# A fitted model's guesses for possibly hypothetical materials

compound & space group & case & functional & result \\
\hline
Sr6TeSeS4 & P1, #1 & temperature: 300 K & ML-r²SCAN+rVV10 & monoisotopic lattice thermal conductivity 4.2 W m⁻¹ K⁻¹ \\
Rb3Zr4BiP5S22 & P4/nnc, #126 & - & ML-r²SCAN & mean κ_lat at room temperature with no phonon–isotope scattering (r2SCAN phonon BTE) 0.50 W m⁻¹ K⁻¹ \\
Al2Cu5GeAuS8 & I-4 & - & ML-r²SCAN & mean κ_lat at room temperature with no phonon–isotope scattering (r2SCAN phonon BTE) 0.74 W m⁻¹ K⁻¹ \\
EuAlTeO6 & P312, #149 & temperature: 300 K & ML-r²SCAN & monoisotopic lattice thermal conductivity 9.4 W m⁻¹ K⁻¹ \\
trizinc divanadate & C2/c, #15 & temperature: 300 & ML-r²SCAN+rVV10 & mean κ_lat at room temperature with no phonon–isotope scattering (r2SCAN phonon BTE) 2.90 W m⁻¹ K⁻¹ \\
ZnAs2 & I4122 & temperature: 300 & ML-r²SCAN+rVV10 & mean κ_lat at room temperature with no phonon–isotope scattering (r2SCAN phonon BTE) 5.0 W m⁻¹ K⁻¹ \\
SnUP2S8 & I-4 & at 300 K & ML-r²SCAN+rVV10 & monoisotopic lattice thermal conductivity 1.15 W m⁻¹ K⁻¹ \\
Fr2KSb & Cmcm, #63 & temperature: 300 K & ML-r²SCAN+rVV10 & monoisotopic lattice thermal conductivity 0.44 W m⁻¹ K⁻¹ \\
scandium monosilicate & P-1, #2 & temperature: 300 & ML-r²SCAN & mean κ_lat at room temperature with no phonon–isotope scattering (r2SCAN phonon BTE) 6.5 W m⁻¹ K⁻¹ \\
Mg10Be4PoBi2Te10 & P4/mmm, #123 & temperature: 300 K & ML-r²SCAN+rVV10 & monoisotopic lattice thermal conductivity 6.2 W m⁻¹ K⁻¹ \\
Ag4Be3(AsO4)3Cl & P-43n, #218 & temperature: 300 K & ML-r²SCAN & monoisotopic lattice thermal conductivity 1.36 W m⁻¹ K⁻¹ \\
CrSnNbO6 & P42nm & at 300 K & ML-r²SCAN+U & monoisotopic lattice thermal conductivity 14.4 W m⁻¹ K⁻¹ \\
Mg3ZnP12Cl8 & P1, #1 & temperature: 300 K & ML-r²SCAN & monoisotopic lattice thermal conductivity 1.53 W m⁻¹ K⁻¹ \\
dilithium tungstate & Fd-3m, #227 & temperature: 300 K & ML-r²SCAN & monoisotopic lattice thermal conductivity 2.79 W m⁻¹ K⁻¹ \\
Cs6AlAs3H9 & P2 & at 300 K & ML-r²SCAN & monoisotopic lattice thermal conductivity 0.45 W m⁻¹ K⁻¹ \\
Ca3MoO5 & P63/mmc & temperature: 300 & ML-r²SCAN & mean κ_lat at room temperature with no phonon–isotope scattering (r2SCAN phonon BTE) 5.3 W m⁻¹ K⁻¹ \\
Sr3MnNb2O9 & P-3m1, #164 & temperature: 300 K & ML-r²SCAN+U & monoisotopic lattice thermal conductivity 2.47 W m⁻¹ K⁻¹ \\
NiB36N36 & C2/m, #12 & temperature: 300 K & ML-r²SCAN & monoisotopic lattice thermal conductivity 85 W m⁻¹ K⁻¹ \\
ZnBeSe2 & P-3 & - & ML-r²SCAN+rVV10 & mean κ_lat at room temperature with no phonon–isotope scattering (r2SCAN phonon BTE) 11.0 W m⁻¹ K⁻¹ \\
PbGeO4 & Cmmm & at 300 K & ML-r²SCAN & monoisotopic lattice thermal conductivity 15.5 W m⁻¹ K⁻¹ \\
BaMgSn2O6 & C2/m & - & ML-r²SCAN & mean κ_lat at room temperature with no phonon–isotope scattering (r2SCAN phonon BTE) 5.8 W m⁻¹ K⁻¹ \\
CsSiAgMo3S10 & P4/n, #85 & temperature: 300 & ML-r²SCAN+rVV10 & mean κ_lat at room temperature with no phonon–isotope scattering (r2SCAN phonon BTE) 0.97 W m⁻¹ K⁻¹ \\
NaTi2SbO6 & P4mm, #99 & temperature: 300 K & ML-r²SCAN & monoisotopic lattice thermal conductivity 3.5 W m⁻¹ K⁻¹ \\
Hg2BeO3 & Cmc2_1, #36 & - & ML-r²SCAN & mean κ_lat at room temperature with no phonon–isotope scattering (r2SCAN phonon BTE) 1.27 W m⁻¹ K⁻¹ \\
Fr3CoH6 & Fm-3m, #225 & temperature: 300 K & ML-r²SCAN & monoisotopic lattice thermal conductivity 2.32 W m⁻¹ K⁻¹ \\
HgAl2SiSb4 & I-4, #82 & temperature: 300 & ML-r²SCAN+rVV10 & mean κ_lat at room temperature with no phonon–isotope scattering (r2SCAN phonon BTE) 4.9 W m⁻¹ K⁻¹ \\
BaIn2S2Se2 & Cccm, #66 & temperature: 300 K & ML-r²SCAN+rVV10 & monoisotopic lattice thermal conductivity 2.45 W m⁻¹ K⁻¹ \\
Cu2ScAlO4 & P-3m1 & at 300 K & ML-r²SCAN & monoisotopic lattice thermal conductivity 19.4 W m⁻¹ K⁻¹ \\
K2AuAs & Cmcm, #63 & temperature: 300 & ML-r²SCAN+rVV10 & mean κ_lat at room temperature with no phonon–isotope scattering (r2SCAN phonon BTE) 1.07 W m⁻¹ K⁻¹ \\
MgIn2Se2Te2 & P1, #1 & temperature: 300 K & ML-r²SCAN+rVV10 & monoisotopic lattice thermal conductivity 3.7 W m⁻¹ K⁻¹ \\
ZnInAsS & R3m, #160 & - & ML-r²SCAN & mean κ_lat at room temperature with no phonon–isotope scattering (r2SCAN phonon BTE) 8.6 W m⁻¹ K⁻¹ \\
Mg12Cd4Se15 & I-43m & at 300 K & ML-r²SCAN & monoisotopic lattice thermal conductivity 5.8 W m⁻¹ K⁻¹ \\